Values estimated by a neural network for possibly hypothetical materials (not first-principles results)

HfAuZr₂ [P4/mmm, tetragonal] by ML-r²SCAN → E_coh per atom 5.71 eV per atom
Be₃₁CoO₃₂ [R3̄m, rhombohedral] by ML-r2SCAN+rVV10 → E_coh per atom 6.22 eV per atom
Ca₇SiNi₂AgAu₂ [P3, trigonal] by ML-r²SCAN → E_coh per atom 3.38 eV per atom
Ag₂GeSeO₂ [Cc, monoclinic] by ML-r²SCAN → E_coh per atom 3.69 eV per atom
Ba₆Sr₃Ca₂La [C2/m, monoclinic] by ML-r²SCAN → E_coh per atom 2.10 eV per atom
Y₉CdSbTe₃S₃ [Pm, monoclinic] by ML-r2SCAN+rVV10 → E_coh per atom 5.14 eV per atom
CoNiGe [F-43m] by ML-r²SCAN → E_coh per atom 4.49 eV per atom
MgMnSn₄ [I4/mcm, tetragonal] by ML-r²SCAN → E_coh per atom 2.97 eV per atom
Y₂Pt₄InSi₃ [P4̄m2, tetragonal] by ML-r²SCAN → E_coh per atom 5.82 eV per atom
CaLaNi₁₀P₆ [Imm2, orthorhombic] by ML-r²SCAN → E_coh per atom 4.82 eV per atom
Sr₃NiS₄ [Pmma, orthorhombic] by ML-r²SCAN → E_coh per atom 4.59 eV per atom
Cs₂TlCuMn₂Te₄ [P4₂/nnm, tetragonal] by ML-r2SCAN+rVV10 → E_coh per atom 3.21 eV per atom
YSeHBrF₃ [Pm, monoclinic] by ML-r²SCAN → E_coh per atom 4.39 eV per atom
TaW2ReAs [P4/nmm] by ML-r²SCAN → E_coh per atom 7.02 eV per atom
NbIr₃ [P6₃/mmc, hexagonal] by ML-r²SCAN → E_coh per atom 7.63 eV per atom
LiInGeTe₄ [P1̄, triclinic] by ML-r2SCAN+rVV10 → E_coh per atom 3.03 eV per atom
CuScGa₂Se₄ [I4̄2m, tetragonal] by ML-r2SCAN+rVV10 → E_coh per atom 3.94 eV per atom
Rb₂CeScSe₄ [P2/m, monoclinic] by ML-r2SCAN+rVV10 → E_coh per atom 4.57 eV per atom
Hf₂Zn₉Ge₁₄Ir₁₀ [Cmcm, orthorhombic] by ML-r²SCAN → E_coh per atom 4.66 eV per atom
La₆CoHg₂ [Amm2, orthorhombic] by ML-r²SCAN → E_coh per atom 3.55 eV per atom
Pa4Ta8Ga6Sn3Sb3 [Im-3m] by ML-r2SCAN+rVV10 → E_coh per atom 5.80 eV per atom
Cs₂Ga₉Pt₆Te₃₀ [P3̄1m, trigonal] by ML-r²SCAN → E_coh per atom 3.21 eV per atom
Zr3PtN [Pm-3m] by ML-r²SCAN → E_coh per atom 6.79 eV per atom
RuIrO₃ [P2₁/c, monoclinic] by ML-r²SCAN → E_coh per atom 5.22 eV per atom